## MgBe₃Te₄ in I4̄2m
ML-r2SCAN with spin–orbit coupling results
Eg (r2SCAN+SOC): 2.20 eV

## cobalt(II) iodide (CoI₂) in Ibam
ML-r2SCAN with spin–orbit coupling results
Eg (r2SCAN+SOC): 1.36 eV

## La₂ZnS₄ in Fd3̄m
ML-r2SCAN with spin–orbit coupling results
Eg (r2SCAN+SOC): 0.94 eV

## CdZnGaAsS₂ in P3m1
ML-r2SCAN with spin–orbit coupling results
Eg (r2SCAN+SOC): 0.98 eV